Properties predicted by machine learning for known or invented materials (not calculations):

| crystal | method | remark | V$_t$ shift [V] |
|---|---|---|---|
| amorphous SiO$_2$/HfO$_2$ gate stack with 50% Ge–50% Yb oxide dipole layer | ML-r²SCAN | a learned potential made the glass; this method failed a lab check; the HfO2 is largely crystalline | -0.124 |
| amorphous SiO2/HfO2 with an oxide layer of 75% Ta and 25% Ce | ML-r²SCAN | a learned potential made the glass; this method failed a lab check; the HfO2 is largely crystalline | -0.384 |
| amorphous SiO$_2$/HfO$_2$ gate stack with 75% Pm–25% B oxide dipole layer | ML-r²SCAN | a learned potential made the glass; this method failed a lab check; the HfO2 is largely crystalline | -0.450 |
| amorphous SiO$_2$/HfO$_2$ gate stack with 50% Tl–50% Ta oxide dipole layer | ML-r²SCAN | a learned potential made the glass; this method failed a lab check; the HfO2 is largely crystalline | -0.672 |
| amorphous SiO$_2$/HfO$_2$ gate stack with 75% Th–25% W oxide dipole layer | ML-r²SCAN | a learned potential made the glass; this method failed a lab check; the HfO2 is largely crystalline | -0.311 |
| amorphous SiO$_2$/HfO$_2$ gate stack with 75% Ti–25% W oxide dipole layer | ML-r²SCAN | a learned potential made the glass; this method failed a lab check; the HfO2 is largely crystalline | -0.150 |
| AlO_x-inserted amorphous SiO$_2$/HfO$_2$ | ML-r²SCAN | a learned potential made the glass; this method failed a lab check; the HfO2 is largely crystalline | 0.200 |
| amorphous SiO$_2$/HfO$_2$ gate stack with 75% Te–25% Y oxide dipole layer | ML-r²SCAN | a learned potential made the glass; this method failed a lab check; the HfO2 is largely crystalline | -0.692 |